Machine-learning estimates, not calculations

crystal, space group, case, functional, remark, result
sapphire (Al2O3), -, 1NN complex of Sn on the Al sublattice with a vacancy left by a missing Al atom, ML-estimated HSE06, shallow levels aren't counted, 0/-1 ionization level above the VBM 1.39 eV
ZnS, -, "F(i), q = +1, zinc-blende", ML-estimated r2SCAN, -, energy barrier for diffusion (excluding formation) 1.38 eV
h-BN, -, one Mn atom in an interstitial position adjacent to interstitial O, surrogate HSE06, shallow levels aren't counted, transition level above valence band (0/-1) 3.05 eV
anatase TiO2, -, one Mg atom in place of a host Ti atom with the F interstitial as its nearest neighbour, estimated HSE06, shallow levels aren't counted, position of the +1/0 level above the VBM 0.8 eV
Sc2O3, Ia-3, "interstitial Zr, q = +4, bixbyite", surrogate HSE06, -, migration barrier 2.36 eV
silicon, -, 1NN complex of the H_Si substitutional defect with the Sb_Si substitutional defect, estimated HSE06, -, binding energy evaluated at the conduction band's bottom 0.97 eV
wurtzite GaN, -, C_Ga-W_Ga complex, ML-HSE06, shallow levels aren't counted, ε(+1/0) − E_V 2.94 eV
MgO, Fm-3m, La atom occupying a Mg site beside Al on the Mg site, surrogate HSE06, -, binding energy of the +2 complex -0.34 eV
ZnO, P63mc, "interstitial Sn diffusion, wurtzite, charge 0", estimated r2SCAN, -, energy barrier for diffusion (excluding formation) 0.85 eV
zircon-type HfSiO4, -, Be_Si-Cd_Si complex, ML-HSE06, shallow levels aren't counted, thermodynamic charge transition level (-1/-2) from the valence band 1.99 eV
zinc-blende GaAs, F-43m, C on Ga's site next to interstitial Ni, estimated HSE06, -, complex binding energy for total charge +1 0.39 eV
beta-Ga2O3, C2/m, one C atom in place of a host Ga atom next to interstitial O, estimated HSE06, shallow levels aren't counted, depth of the +1/-1 level below the CBM 1.51 eV
HfZrO4, Pc, "Al on Zr's site next to a vacancy of Zr, an ordered alloy", ML-estimated HSE06, -, Fermi-level-dependent binding energy at mid-gap 0.06 eV
InGaZnO4, P2/m, "substitutional scandium on the gallium sublattice beside sulfur substituting for oxygen, an ordered alloy", ML-HSE06, -, "energy lowering upon pairing, S_O(0) + Sc_Ga(0) → S_O–Sc_Ga(0) -0.15 eV"
zinc-blende SiGe, F-43m, "As on Si's site next to interstitial vanadium (V, which isn't a vacancy), an ordered alloy", ML-estimated HSE06, shallow levels aren't counted, transition level above valence band (+1/0) 0.83 eV
bixbyite In2O3, Ia-3, one P atom in place of a host In atom in the first coordination shell of the Se-on-O substitution, estimated HSE06, -, binding energy (positive if they attract) (P_In(+2) + Se_O(+2) → P_In–Se_O(+4)) 0.02 eV
zinc-blende InP, -, Cd_In-Ti_In pair, ML-predicted HSE06, shallow levels aren't counted, transition level above valence band (0/-1) 1.33 eV
monoclinic ZrO2, P21/c, 1NN complex of one Ta atom in place of a host Zr atom with Ni at an interstitial site, surrogate HSE06, -, binding energy of the -2 complex 0.48 eV
bulk 2H-WSe2, -, "F on the Se site next to an extra, interstitial C atom", ML-predicted HSE06, shallow levels aren't counted, position of the +1/0 level above the VBM 1.09 eV
wurtzite AlN, -, complex of a manganese atom occupying an aluminum site and substitutional scandium on the aluminum sublattice, ML-HSE06, -, "complex binding energy, Mn_Al(-1) + Sc_Al(0) → Mn_Al–Sc_Al(-1) 0.07 eV"
quartz (SiO2), P3221, single Lu atom replacing Si immediately neighbouring the Ge-on-Si substitution, ML-HSE06, -, association energy for Ge_Si(0) + Lu_Si(-1) → Ge_Si–Lu_Si(-1) -0.03 eV
3C-SiC, -, Al substituting for Si in the first coordination shell of interstitial Ni, estimated HSE06, shallow levels aren't counted, distance of the 0/-1 level below the conduction band 0.64 eV
Ge-I, -, Sn on Ge's site next to interstitial N, surrogate HSE06, shallow levels aren't counted, (+1/0) level measured from the valence band maximum 0.29 eV
β-Si3N4, -, Ca substituting for Si adjacent to one Li atom in an interstitial position, estimated HSE06, shallow levels aren't counted, thermodynamic +1/0 level above the valence band 0.69 eV